- C16H15P3O3Tc (P-1): ML-r²SCAN+rVV10 shifted to the HSE06 gap refractive index at 589 nm 2.02
- CsRb2Ca2Br7 (I4/mmm): ML-r²SCAN+rVV10 shifted to the HSE06 gap refractive index at 589 nm 1.72
- Tl2BeSiTe4 (I-42m): ML-r²SCAN+rVV10 shifted to the HSE06 gap refractive index at 589 nm 4.04
- CdBe4Te4S (Imm2): ML-r²SCAN+rVV10 shifted to the HSE06 gap refractive index at 589 nm 2.74
- La3Sc5ZrO14 (P321): ML-r²SCAN shifted to the HSE06 gap refractive index at 589 nm 2.05
- ordered Ca0.5Sr0.5AgTeF (P4mm): ML-r²SCAN shifted to the HSE06 gap refractive index at 589 nm 2.73
- K2O (Fm-3m): ML-r²SCAN+rVV10 shifted to the HSE06 gap refractive index at 589 nm 1.75
- La8Zr5CuSi5NiO36 (P-1): ML-r²SCAN shifted to the HSE06 gap refractive index at 589 nm 2.19
- LiCaSb (P63/mmc): ML-r²SCAN shifted to the HSE06 gap with spin–orbit coupling refractive index at 589 nm 3.87
- Cs3Mg2CdF9 (P-3m1): ML-r²SCAN shifted to the HSE06 gap refractive index at 589 nm 1.53
- C10H10N4O (P-1): ML-r²SCAN+rVV10 shifted to the HSE06 gap refractive index at 589 nm 1.87
- TlRe6Se8Cl3 (P-1): ML-r²SCAN shifted to the HSE06 gap refractive index at 589 nm 3.44
- Ba2AgGaO4 (P4/mmm): ML-r²SCAN shifted to the HSE06 gap refractive index at 589 nm 2.12
- AgBiSTe (P4/nmm): ML-r²SCAN shifted to the HSE06 gap refractive index at 589 nm 5.11
- SrSn4Po5 (Immm): ML-r²SCAN+rVV10 shifted to the HSE06 gap refractive index at 589 nm 4.09
- ZrMnO3 (P21/c): ML-r²SCAN+U shifted to the HSE06 gap refractive index at 589 nm 2.17
- Lu2NiO4 (P2_1/c): ML-r²SCAN+U shifted to the HSE06 gap refractive index at 589 nm 2.05
- RbCuCl3 (P2_1/c): ML-r²SCAN shifted to the HSE06 gap refractive index at 589 nm 1.90
- Fr4TiHgOF9 (P2): ML-r²SCAN shifted to the HSE06 gap refractive index at 589 nm 1.64
- Hf2N2O (Immm): ML-r²SCAN shifted to the HSE06 gap refractive index at 589 nm 2.51
- Ba2Li3TcF11 (Cmcm): ML-r²SCAN shifted to the HSE06 gap refractive index at 589 nm 1.54
- Cu2FePO6 (P1): ML-r²SCAN+U shifted to the HSE06 gap refractive index at 589 nm 2.28
- Ba4PuS6 (R-3c): ML-r²SCAN+rVV10 shifted to the HSE06 gap refractive index at 589 nm 2.44
- Sr2Bi2Se5 (P-3m1): ML-r²SCAN+rVV10 shifted to the HSE06 gap refractive index at 589 nm 3.67